Rough figures, taken from calculations and perturbed at random

[approximate hybrid DFT (HSE06)] monoclinic zirconium(IV) oxide in P21/c, Hf–Si defect pair (Hf_Zr–Si_Zr): E_b ((Hf_Zr–Si_Zr)′ formed from Hf_Zr× + Si_Zr′, energy released on pairing) = 0.17 eV
[approximate hybrid DFT (HSE06)] alpha-quartz silicon(IV) oxide in P3221, Mg–K defect pair (Mg_Si–K_i) (remark: the host may rearrange around Mg_Si–K_i(+1); Mg_Si–K_i(+1) may not be converged; the host may rearrange around Mg_Si(0)): E_b ((Mg_Si–K_i)• formed from Mg_Si× + K_i•, energy released on pairing) = 2.01 eV
[approximate hybrid DFT (HSE06)] 4H-carborundum, Cl–Ti defect pair (Cl_C–Ti_Si): E_b (Fermi energy at mid-gap, energy released on pairing) = 1.27 eV
[approximate hybrid DFT (HSE06)] α-Al2O3 in R-3c, interstitial H: (+/-) thermodynamic transition level above the valence band edge = 5.59 eV
[approximate hybrid DFT (HSE06)] wurtzite GaN in P63mc, B on Ga's site next to Fe on Ga's site: E_b (neutral pair from neutral constituents, energy released on pairing) = 0.59 eV
[approximate hybrid DFT (HSE06)] HfO2 in Pca21, C on O's site next to Sr on Hf's site (remark: C_O–Sr_Hf(+5) has rearranged away from the named sites; C_O–Sr_Hf(+5) may not be converged; the host may rearrange around C_O(+6); C_O(+6) may not be converged): E_b ((C_O–Sr_Hf)••••• formed from C_O•••••• + Sr_Hf′, energy released on pairing) = 2.01 eV
[approximate hybrid DFT (HSE06)] wurtzite AlN in P63mc, Sc on Al's site next to Y on Al's site: E_b ((Sc_Al–Y_Al)• formed from Sc_Al× + Y_Al•, energy released on pairing) = -0.37 eV
[approximate hybrid DFT (HSE06)] zinc-blende GaAs in F-43m, Cu on Ga's site next to Se on As's site: E_b ((Cu_Ga–Se_As)′ formed from Cu_Ga′′ + Se_As•, energy released on pairing) = 0.49 eV
[approximate hybrid DFT (HSE06)] c-elemental silicon, Zn–O defect pair (Zn_Si–O_i): (0/-) thermodynamic transition level above the valence band edge = 1.48 eV
[approximate hybrid DFT (HSE06)] bixbyite diindium trioxide, Hf–Zn defect pair (Hf_In–Zn_In): (+/0) thermodynamic transition level above the valence band edge = -0.08 eV
[approximate hybrid DFT (HSE06)] rutile germanium(IV) oxide in P42/mnm, Al–Si defect pair (Al_Ge–Si_Ge): E_b (Fermi energy at the conduction band edge, energy released on pairing) = -0.29 eV
[approximate DFT (r2SCAN)] C in Fd-3m, Cr migration by the interstitial mechanism, diamond-cubic, charge 0 (remark: At the highest saddle the closed shell isn't the lowest electronic state): E_mig for 3D diffusion = 3.28 eV
[approximate hybrid DFT (HSE06)] germanium-I, C–N defect pair (C_Ge–N_Ge): (-/2-) thermodynamic transition level above the valence band edge = 0.7 eV
[approximate hybrid DFT (HSE06)] beta-Si3N4 in P63/m, C on N's site next to P on Si's site: (+/0) thermodynamic transition level below the conduction band edge = 4.43 eV
[approximate hybrid DFT (HSE06)] zinc-blende Si0.5Ge0.5, B–O defect pair (B_Ge–O_i), atomically ordered alloy: E_b (Fermi energy at the valence band edge, energy released on pairing) = 0.79 eV
[approximate hybrid DFT (HSE06)] cubic boron nitride (BN) in F-43m, C–H defect pair (C_B–H_i): E_b ((C_B–H_i)× formed from C_B• + H_i′, energy released on pairing) = 3.21 eV
[approximate hybrid DFT (HSE06)] HfZrO4 in Pc, C on O's site next to N on O's site, an ordered alloy (remark: a level of C_O–N_O may be missing): E_b ((C_O–N_O)× formed from C_O• + N_O′, energy released on pairing) = 1.37 eV
[approximate DFT (r2SCAN)] wurtzite zinc monoxide, La diffusing interstitially, triply positive (remark: In r2SCAN a form with the displaced host atom further from the guest, or the host further rearranged, lies up to 0.5 eV below the lowest compact form): E_mig for 3D diffusion = 1.47 eV
[approximate hybrid DFT (HSE06)] monoclinic indium gallium zinc oxide (InGaZnO4) in P2/m, Zn–vacancy defect pair (Zn_Ga–Va_Ga), atomically ordered alloy (remark: the host may rearrange around Zn_Ga–v_Ga(+2); Zn_Ga–v_Ga(+2) has rearranged away from the named sites; Zn_Ga–v_Ga(+1) can rearrange into a lower defect; the host may rearrange around Zn_Ga–v_Ga(+1)): (2+/+) thermodynamic transition level below the conduction band edge = 2.43 eV
[approximate hybrid DFT (HSE06)] zircon-type ZrSiO4, F–La defect pair (F_O–La_Zr): E_b ((F_O–La_Zr)× formed from F_O• + La_Zr′, energy released on pairing) = 0.28 eV
[approximate hybrid DFT (HSE06)] β-gallium sesquioxide in C2/m, N–Si defect pair (N_O–Si_Ga): E_b ((N_O–Si_Ga)• formed from N_O× + Si_Ga•, energy released on pairing) = -0.04 eV
[approximate hybrid DFT (HSE06)] C-type yttrium sesquioxide, Ca–F defect pair (Ca_Y–F_O): E_b (neutral pair from neutral constituents, energy released on pairing) = 4.48 eV
[approximate hybrid DFT (HSE06)] tetragonal rutile tin(IV) oxide, substitutional N impurity at the O site (remark: N_O(+4) may not be converged; the host may rearrange around N_O(+4)): (4+/0) thermodynamic transition level below the conduction band edge = 1.65 eV
[approximate hybrid DFT (HSE06)] 2H-MoS2 in P63/mmc, Se on S's site next to a vacancy of S: E_b (Fermi energy at mid-gap, energy released on pairing) = -0.55 eV